Machine-learning estimates, not calculations

## 4H-SiC, complex of S in place of one Si atom and Sc in place of one Si atom
ML-HSE06 results
remark: shallow levels aren't counted
E_C − ε(+1/0): 0.83 eV

## β-Ga2O3, complex of a carbon atom at an interstitial site and interstitial iron
ML-predicted HSE06 results
pair binding energy for a Fermi level at mid-gap: -0.22 eV

## monoclinic HfO2 (P21/c), H at an interstitial site next to the Li interstitial
estimated HSE06 results
remark: shallow levels aren't counted
transition level above valence band (+2/0): 3.71 eV

## monoclinic ZrO2 (P21/c), In occupying one Zr site with the Sc_Zr substitutional defect as its nearest neighbour
estimated HSE06 results
charge-conserving binding energy for In_Zr(0) + Sc_Zr(0) → In_Zr–Sc_Zr(0): 1.02 eV